Q: What does ML-r2SCAN meta-GGA give for BaPF (Cmcm)?
A: The plasma frequency ω_p is 3.3 eV.

Q: What does ML-r2SCAN+rVV10 with HSE06 band edges give for cubic Rb2PtCl6 (100) covered by rock-salt NaI (100)?
A: The VBO (film relative to the substrate) is 0.9 eV.